formula & space group & case & functional & remark & result \\
\hline
glassy La$_{23.4}$Zr$_{16.3}$O$_{45.9}$N$_{14.5}$ & - & - & ML-r2SCAN+rVV10 & a learned potential made the glass & gravimetric density 5.91 g/cm3 \\
Pb (100)–ML Sb$_{2}$Te$_{3}$ interface & - & - & ML-r2SCAN+rVV10 & - & W$_{ad}$ (unrelaxed) 0.40 J/m^2 \\
amorphous Mo48Mg47Hf5 oxide & - & - & ML-r2SCAN+rVV10 & a learned potential made the glass & gravimetric density 4.91 g/cm3 \\
glassy Si-Mg-Ta-O (cation ratio Si:Mg:Ta = 88:6:6) & - & - & an ML model of a learned potential & - & specific mass 2.51 g/cm3 \\
Y$_{2}$(SeO$_{4}$)$_{3}$ & Pbcn & (010) facet & ML-DFT (r2SCAN) & - & E$_{vac}$ − E$_{VBM}$ 8.20 eV \\
bilayer 1T′-BiTe2 & - & - & ML-r2SCAN+rVV10 & this method failed a lab check & work of separation 0.355 J/m^2 \\
Zr6Sc3V5N3O8 & I4mm & - & ML-DFT (r2SCAN) & - & predicted bandgap 0.00 eV \\
a-SiO$_{2}$/a-HfO$_{2}$ interface with V–Be oxide interlayer (cation ratio 75:25) & - & - & ML-DFT (r2SCAN) & a learned potential made the glass; this method failed a lab check; the HfO2 is largely crystalline & gate threshold voltage shift -0.088 V \\
In0.4375Ga0.5625As/In0.75Al0.25As on GaAs(001) & - & - & ML-HSE06 with spin–orbit coupling & this method failed a lab check & valence band offset ΔE$_{v}$ (positive if lower in the second layer) 0.03 eV \\
Ta$_{2}$Ni$_{6}$Pt & C2/m & - & ML-DFT (r2SCAN) & - & ω$_{p}$ 3.07 eV \\
NaSm$_{3}$GeS$_{7}$ & Cm & point defect $\mathrm{V_{S}}$, at the chemical potential limit most favorable to the defect & ML-r2SCAN+rVV10 with HSE06 band edges & further charges may be stable & energy of defect formation with the Fermi level at the gap centre 1.19 eV \\
KCeH2Br8 & P-1 & - & ML-r2SCAN+rVV10 & - & hole effective mass m$_{h}$* 4.8 m_0 \\
Al$_{7}$ScW$_{12}$O$_{48}$ & P1 & - & ML-hybrid DFT (HSE06) & - & predicted bandgap 5.85 eV \\
glassy Si-Ti-Mg-O (cation ratio Si:Ti:Mg = 38:36:26) & - & - & ML-DFT (r2SCAN) & a learned potential made the glass & formation energy per atom (ΔE$_{f}$) -2.97 eV atom⁻¹ \\
interface between a-Al$_{0.8}$Ta$_{0.2}$O$_{1.03}$N$_{0.44}$ and InAs & - & - & ML-r2SCAN with hybrid band edges & a learned potential made the glass; this method failed a lab check & electron barrier height 2.90 eV \\
Gd$_{2}$Nb$_{3}$GeTe$_{3}$Br$_{5}$ & R3m & - & ML-r2SCAN+rVV10 & - & hole effective mass m$_{h}$* 1.95 m_0 \\
Zr5BiCr4 & Cmcm & neutral Cr vacancy, Cr-rich & ML-DFT (r2SCAN) & - & formation energy 1.06 eV \\
ScMo$_{4}$ & I4/m & - & ML-DFT (r2SCAN) & - & ω$_{p}$ 5.02 eV \\
YCoGe$_{2}$ & Immm & (001) facet & ML-DFT (r2SCAN) & - & vacuum work function 2.72 eV \\
AlGaSb2(001) covered by erbium dihydride & - & - & ML-DFT (r2SCAN) & - & interfacial energy 0.25 J/m^2 \\
interface of PbZr$_{0.25}$Ti$_{0.75}$O$_{3}$ with NaNbO$_{3}$, pseudomorphic on CaZrO$_{3}$(001) & - & - & an ML model of a dielectric-dependent hybrid with spin–orbit coupling & this method failed a lab check & valence band offset ΔE$_{v}$ (positive if lower in the second layer) 0.88 eV \\
CaMg$_{3}$Mn$_{5}$N$_{7}$ & P$\bar{1}$ & - & ML-DFT (r2SCAN) & - & shear modulus of elasticity 71 GPa \\
SrNiGe & C2/m & point defect $\mathrm{V_{Sr}}^{0}$, Sr-rich limit & ML-DFT (r2SCAN) & - & formation energy 2.82 eV \\
Ba$_{2}$MnUO$_{6}$ & P2$_{1}$/c & - & ML-r2SCAN+U & - & hole effective mass m$_{h}$* 2.65 m_0 \\
interface of Ga$_{0.25}$Al$_{0.75}$As with In$_{0.375}$Al$_{0.625}$As$_{0.6875}$Sb$_{0.3125}$, pseudomorphic on GaAs(001) & - & - & ML-HSE06 with spin–orbit coupling & this method failed a lab check & valence band offset ΔE$_{v}$ (positive if lower in the second layer) -0.78 eV \\
K4Pu3ZrS8 & P1 & - & ML-DFT-PBEsol & - & electron-phonon resistivity at 300 K 164 uOhm cm \\
Ti$_{8}$CN$_{4}$ & R$\bar{3}$m & - & ML-DFT (r2SCAN) & - & predicted bandgap 0.00 eV \\
AgGa$_{15}$Bi$_{8}$P$_{8}$ & P$\bar{3}$m1 & - & ML-r2SCAN+rVV10 & - & B$_{0}$ 58 GPa \\
Zr (0001)/fluorite-structured CaF$_{2}$ (110) interface & - & - & ML-r2SCAN+rVV10 with HSE06 band edges & - & n-type SBH 2.75 eV \\
GaAl2N3 & Cm & Mg on Ga's site & ML-r2SCAN with HSE06 band edges & further charges may be stable & (0/-1) CTL above the VBM 0.89 eV \\
Y$_{5}$GaTe$_{4}$ & I4/m & - & ML-r2SCAN+rVV10 & - & ω$_{p}$ 3.50 eV \\
Rb$_{2}$KAlO$_{3}$ & C2/m & - & ML-r2SCAN+rVV10 & - & formation energy from the elements -2.17 eV atom⁻¹ \\